Neural-network predictions for known or invented materials (not calculations).

1. Y12Cu5Al (Immm): ML-r2SCAN ħω_p 1.51 eV
2. Sr8SnGePb (C2/m): ML-r2SCAN ħω_p 1.17 eV
3. tetragonal TiNb$_4$In$_5$ReAg$_5$Mo$_4$ (P4/mmm): ML-r2SCAN ħω_p 3.42 eV
4. tetragonal Ba$_2$PtHf$_3$Ge$_4$ (P$\bar{4}$m2): ML-r2SCAN ħω_p 2.49 eV
5. tetragonal Pd$_5$HgSi (P4/mmm): ML-r2SCAN ħω_p 5.41 eV
6. hexagonal Rh$_5$B$_4$ (P6$_3$/mmc): ML-r2SCAN ħω_p 3.84 eV
7. monoclinic Mg$_2$CuAs$_2$ (C2/m): ML-r2SCAN ħω_p 2.32 eV
8. Sr3Ag4P6Au2 (I4/mmm): ML-r2SCAN ħω_p 3.18 eV